Estimates, from a fitted model

# ML-estimated Debye characteristic temperature [kelvin]
GaGe2Ti5: 448
MnPd2.85O0.15: 290
SrBe13: 941
In4Si: 141
Ti0.7W0.3: 261
YGe2Ru3: 384
PtSiS4: 264
V4Pd2O: 351
NbCo2In: 357
LaFePO0.8F0.2: 357
triclinic Rb2H4TeO4Cl4 [P-1, triclinic]: 169
Ta9Ni2Se5.1S0.9: 242
V2Ge0.46As0.54C: 558
ordered Cd0.8Mg0.2Se: 188
Ba4CeV3O12: 345
BaP3: 267
B2H5BrN9: 277
GaPtS: 316
Bi2S0.47Se2.53: 182
YCdNi: 257
ZrAs1.3P0.1Se0.5: 355
Ni5Si3: 462
IrC3: 419
CrSb0.04Si1.96: 776
Hf3B2Pt2Rh9: 315
SiTeCdSe [Fm-3m]: 171
Br4Ga [C2/c]: 112
Mg(MnGa)6: 387
YW2PLa: 242
hexagonal Fe2.7448Mn0.1752Ge1.02Te2 [P6_3/mmc, hexagonal]: 213
BaSbIr: 194
Fe4TlCo: 305